{"compound": "CaGeO3", "space_group": "P-1", "system": "(001) surface, from the bulk band edges", "method": "ML-DFT (r2SCAN)", "VBM depth below vacuum [eV]": 6.56}
{"compound": "Cl2 P1 Sc2", "space_group": "P-3m1", "method": "ML-r2SCAN+rVV10", "formation enthalpy [eV atom⁻¹]": -2.15}
{"compound": "As2 Mg1 O6", "space_group": "R-3", "method": "ML-r2SCAN+rVV10, without spin-orbit coupling, over all directions", "electron effective mass m* [m_e]": 0.44}
{"compound": "Hf2 Ni1 V1", "space_group": "P4/mmm", "method": "ML-DFT (r2SCAN)", "electrical resistivity at 300 K [μΩ cm]": 58}
{"compound": "N1 Sb1 Sc1 (112)", "space_group": "I4/mmm", "method": "ML-RPBE", "RPBE ΔE_ads(*H) [eV]": -0.27}
{"compound": "cubic CdTe(110) with an orthorhombic Ag2SiO3(010) overlayer", "method": "ML-r2SCAN+rVV10 with HSE06 band edges", "ΔEv (Ag2SiO3 relative to CdTe) [eV]": -0.85}
{"compound": "Ga1 Mn2 Ti3", "space_group": "P4/mmm", "method": "ML-DFT (r2SCAN)", "predicted electronic band gap [eV]": 0.00}
{"compound": "hexagonal Zn(0001) contact to hexagonal CrSi2(10-10)", "method": "ML-r2SCAN+rVV10 with HSE06 band edges", "remark": "this method failed a lab check", "Schottky barrier to the conduction band [eV]": 1.06}
{"compound": "Ge6 H5 N1 O3", "space_group": "P2_1", "method": "ML-r2SCAN+rVV10", "electron effective mass m* [m_e]": 1.02}
{"compound": "Sb4 Se5 Te1", "space_group": "R-3m", "method": "ML-r2SCAN+rVV10", "formation enthalpy [eV atom⁻¹]": -0.25}
{"compound": "Ag3 P1 Se4", "space_group": "Pmn2_1", "system": "phosphorus antisite on the selenium site (PSe)", "method": "ML-r2SCAN+rVV10 with HSE06 band edges", "remark": "further charges may be stable", "(0/-) level relative to the valence band maximum [eV]": 0.61}
{"compound": "ML WSe2 covered by a-Zn0.9Sn0.1O1.1", "method": "ML-r2SCAN with hybrid band edges", "remark": "a learned potential made the glass; this method failed a lab check", "conduction band offset (Zn0.9Sn0.1O1.1 minus WSe2) [eV]": -0.65}